Rough figures, taken from calculations and perturbed at random.

With exchange and correlation described by approximate r²SCAN, the energy relative to the main interface site (in place of Si, in the interior of Si) for an interfacial N_Ge or N_Si defect in the Si₀.₇₅Ge₀.₂₅/Si(110) heterostructure (1.19×10¹⁴ atoms/cm²) (remark: another sort of site lies lower; the alloy is an ordered stand-in) is 0.15 eV.
Method: approximate HSE; property: energy relative to the main interface site (in place of In, in the second atomic layer of In0.5Ga0.5As); structure: Ge substituting for Al, Ga or In at the In₀.₅Al₀.₅As/In₀.₅Ga₀.₅As(001) interface (1.44×10¹⁴ atoms/cm²); value: -0.10 eV.
What does approximate r²SCAN give for the energy relative to the main interface site (in place of Si, in the first atomic layer of Si) of Se in place of Ge or Si at the interface of Ge on Si(110) (1.59×10¹⁴ per cm²)? 0.1 eV.
With approximate r²SCAN, the energy relative to the main interface site (in place of Al, in the interior of Al0.5Ga0.5As) for Fe in place of Al or Ga at the interface of Al0.5Ga0.5As on GaAs(001) (1.56×10¹⁴ per cm²) is about 0.1 eV.
The short answer is that the approximate r²SCAN energy relative to the main interface site (in place of N, in the second atomic layer of GaN) for P in place of N at the interface of In0.25Ga0.75N on GaN(0001) (2.85×10¹⁴ per cm²) is about 0.26 eV.
The energy relative to the main interface site (in place of Ga, in the fourth atomic layer of In0.5Ga0.5P) that approximate HSE assigns to Sc substituting for Al, Ga or In at the In₀.₅Al₀.₅P/In₀.₅Ga₀.₅P(001) interface (1.55×10¹⁴ atoms/cm²) is 0.07 eV.
Next is Ga in place of Ge or Si at the interface of Si0.5Ge0.5 on Si(001) (1.69×10¹⁴ per cm²) (remark: the alloy is an ordered stand-in), where approximate r²SCAN puts the energy relative to the main interface site (in place of Si, in the interior of Si) at 0.28 eV.
Density functional theory with approximate HSE puts the energy relative to the main interface site (in place of Si, in the third atomic layer of Si0.75Ge0.25) for beryllium occupying germanium or silicon sites at the interface of silicon grown on (001)-oriented Si₀.₇₅Ge₀.₂₅ (1.66×10¹⁴ atoms/cm²) (remark: the alloy is an ordered stand-in) at -0.04 eV.
The predicted energy relative to the main interface site (in place of Si, in the interior of Si0.75Ge0.25) for an interfacial Be_Ge or Be_Si defect in the Si₀.₇₅Ge₀.₂₅/Si(001) heterostructure (1.69×10¹⁴ atoms/cm²) (remark: the alloy is an ordered stand-in), using approximate r²SCAN, is about -0.02 eV.
Note that the approximate r²SCAN energy relative to the main interface site (in place of As, in the third atomic layer of In0.5Ga0.5As) for Se_As at the In₀.₅Al₀.₅As/In₀.₅Ga₀.₅As(001) interface (1.44×10¹⁴ atoms/cm²) is about -0.02 eV.
For Bi_As at the Al₀.₂₅Ga₀.₇₅As/GaAs(001) interface (1.56×10¹⁴ atoms/cm²), approximate HSE gives the energy relative to the main interface site (in place of As, in the interior of GaAs) as 0.02 eV.
The approximate r²SCAN number for the energy relative to the main interface site (as an interstitial, in the interface) of an interfacial N_Ge or N_Si defect in the Si₀.₇₅Ge₀.₂₅/Si(001) heterostructure (1.69×10¹⁴ atoms/cm²) (remark: another sort of site lies lower; the alloy is an ordered stand-in; a nearly equal site gives another shift) is about -0.3 eV.
With approximate r²SCAN, the energy relative to the main interface site (in place of Si, in the first atomic layer of Si0.75Ge0.25) for nitrogen occupying germanium or silicon sites at the interface of silicon grown on (001)-oriented Si₀.₇₅Ge₀.₂₅ (1.66×10¹⁴ atoms/cm²) (remark: another sort of site lies lower; the alloy is an ordered stand-in; a nearly equal site gives another shift) is about 0.03 eV.
The approximate HSE functional places the energy relative to the main interface site (in place of As, in the interior of Al0.25Ga0.75As) for Te_As at the Al₀.₂₅Ga₀.₇₅As/GaAs(001) interface (1.56×10¹⁴ atoms/cm²) at about -0.02 eV.
If approximate HSE is used for an interfacial Bi_Ge or Bi_Si defect in the Si₀.₇₅Ge₀.₂₅/Si(001) heterostructure (1.69×10¹⁴ atoms/cm²) (remark: the alloy is an ordered stand-in), the resulting energy relative to the main interface site (in place of Si, in the second atomic layer of Si) is about 0.05 eV.
The entry for C_N at the AlN/GaN(0001) interface (2.85×10¹⁴ atoms/cm²) records the approximate HSE energy relative to the main interface site (in place of N, in the interior of GaN) as about 0.03 eV.
